Estimates for ideal, clean interfaces

According to ML-r2SCAN+rVV10, tetragonal IrO$_{2}$ (110)/cubic HfRu (100) has a work of separation of 6.31 J/m2.

At the ML-r2SCAN+rVV10 level, monoclinic MoTe$_{2}$ (001)/orthorhombic RuSb$_{2}$ (110) (remark: this method failed a lab check: work of separation) shows a work of separation of 0.38 J/m2.